Predictions of a model fitted to DFT for possibly hypothetical materials (not calculations)

When the (0001) As1 C1 Nb1 Ti1 surface (P-6m2) is calculated with ML-r²SCAN, the E_vac − EF is 5.48 eV. When a film of a-Ba0.6Zr0.4O1.4 on InP is calculated with ML-r²SCAN with hybrid band edges, after melting in r²SCAN (remark: this method failed a lab check), the conduction-band offset ΔEc (barrier for electrons) is 2.26 eV. We ran ML-r²SCAN+rVV10 with HSE06 band edges on I-42d ZnSnP2(110) on I-42m Cu2CdGeTe4(001) and found that its barrier height for holes going from ZnSnP2 to Cu2CdGeTe4 is -0.50 eV. When Ag1 F3 Tl2 (R-3) is calculated with ML-r²SCAN+rVV10 (remark: without LO-TO splitting), the highest-frequency Γ mode without LO–TO splitting is 322 cm-1. When Al4Zn2TeSe6S (P-1) is calculated with ML-r²SCAN and r²SCAN+rVV10, the optical permittivity ε_opt is 5.55. We ran ML-r²SCAN on a-Zn-Si-W-Ge-O (cation ratio Zn:Si:W:Ge = 42:32:18:8) (remark: a learned potential made the glass) and found that its ε(0) is 8.2. We ran ML-r²SCAN on Cu12 S28 Sb3 Ti8 (R3m) and found that its Drude plasma frequency is 0.92 eV. We ran ML-r²SCAN on amorphous As54La46 oxide (remark: a learned potential made the glass) and found that its formation energy per atom is -2.73 eV/atom. We ran ML-r²SCAN on PdSi on 6H-SiC(000-1) and found that its interfacial energy per unit area (γ_int) is 1.62 J m⁻². We ran ML-r²SCAN on Al at infinite dilution in face-centered cubic Zn and found that its ΔH_sol (elemental solute reference) is 0.05 eV. We ran ML-r²SCAN+rVV10 with HSE06 band edges on TiAl(101) on MgTiO3(10−14) (ilmenite structure) and found that its electron injection barrier is 0.79 eV. When amorphous Sc-doped ZrO2 (24 cation % Sc) is calculated with ML-r²SCAN+rVV10 (remark: a learned potential made the glass), the formation energy per atom is -3.70 eV/atom. When a neutral Pd vacancy in Au8 La3 Pd7 (Cmmm) (Pd-rich conditions) is calculated with ML-r²SCAN, the energy of formation is 0.86 eV. When ScNaSbH (P4/mmm) is calculated with ML-r²SCAN, the incompressibility is 51.9 GPa. When TiNbPdAu (P4mm) is calculated with ML-r²SCAN, the incompressibility is 179 GPa. We ran ML-r²SCAN with HSE06 band edges on substitutional K on the Ba site in Ba3 O6 Pt1 Zn1 (R-3c) (defect formation energy minimized over growth conditions) (remark: further charges may be stable) and found that its ΔHf (EF = E_VBM + Eg/2) is -0.97 eV.